Predictions of a model fitted to DFT for known or invented materials (not calculations):

CH₇ClCuN₂O₆ (P1) by ML-r2SCAN+U -> K0 25.1 GPa
WMn₂O₅ (P-1) by ML-r2SCAN+U -> shear modulus 40.6 GPa